# Machine-learning estimates for possibly hypothetical materials (not simulated directly)

formula, method, remark, energy of formation ΔEf [eV/atom]
melt-quenched amorphous InGaAlOx (In:Ga:Al = 63:24:13), ML-r²SCAN+rVV10, a learned potential made the glass, -2.0
melt-quenched amorphous K0.65La0.35O0.85, ML-r²SCAN+rVV10, a learned potential made the glass, -2.5
"melt-quenched amorphous BNH (atomic ratio B:N:H = 36:22:42, 2.405 g/cm3)", ML-r²SCAN+rVV10, a learned potential made the glass, -0.3
melt-quenched amorphous Al0.53Ta0.47O1.97, ML-r²SCAN+rVV10, a learned potential made the glass, -3.1
melt-quenched amorphous Te0.36As0.25B0.21Se0.18, ML-r²SCAN+rVV10, a learned potential made the glass, 0.0
amorphous Ca77Fe23, ML-DFT-r2SCAN, a learned potential made the glass, 0.1
melt-quenched amorphous Ge0.47Sb0.28Se0.25, ML-r²SCAN+rVV10, a learned potential made the glass, 0.0
amorphous Al76Ti15Si9 oxide, ML-r²SCAN+rVV10, a learned potential made the glass, -3.2
"melt-quenched amorphous CH (atomic ratio C:H = 59:41, 1.895 g/cm3)", ML-r²SCAN+rVV10, a learned potential made the glass, 0.2
melt-quenched amorphous silicon yttrium oxynitride (Si0.86Y0.14O0.699N0.821), ML-r²SCAN+rVV10, a learned potential made the glass, -2.0
amorphous Sb30Ga12Te58, ML-r²SCAN+rVV10, a learned potential made the glass, -0.1
melt-quenched amorphous Cu0.62As0.32S0.06, ML-r²SCAN+rVV10, a learned potential made the glass, 0.1
a-Fe0.8Cr0.1B0.08Co0.02, ML-DFT-r2SCAN, a learned potential made the glass, 0.2
melt-quenched amorphous Zn0.78Si0.17Hf0.05Ox, ML-r²SCAN+rVV10, a learned potential made the glass, -2.0
amorphous P51W49, ML-DFT-r2SCAN, a learned potential made the glass, -0.1
melt-quenched amorphous Ti0.58Ta0.34Sr0.08O2.09, ML-r²SCAN+rVV10, a learned potential made the glass, -3.2
melt-quenched amorphous titanium boron oxynitride (Ti0.77B0.23O0.313N1.048), ML-r²SCAN+rVV10, a learned potential made the glass, -1.8
amorphous Zn76Ga19Sn5 oxide, ML-r²SCAN+rVV10, a learned potential made the glass, -1.7
melt-quenched amorphous germanium silicon aluminum oxynitride (Ge0.47Si0.42Al0.11O1.563N0.254), ML-r²SCAN+rVV10, a learned potential made the glass, -2.1
melt-quenched amorphous Se0.63As0.23S0.14, ML-r²SCAN+rVV10, a learned potential made the glass, 0.0
amorphous Ge53Mg24B16P7 oxide, ML-r²SCAN+rVV10, a learned potential made the glass, -2.2
melt-quenched amorphous Al0.65Pb0.15Ge0.13Zr0.07O1.53, ML-r²SCAN+rVV10, a learned potential made the glass, -2.8
amorphous Cu74Hf19Lu7 oxide, ML-r²SCAN+rVV10, a learned potential made the glass, -2.0
melt-quenched amorphous Te0.51Ge0.37Se0.12, ML-r²SCAN+rVV10, a learned potential made the glass, 0.0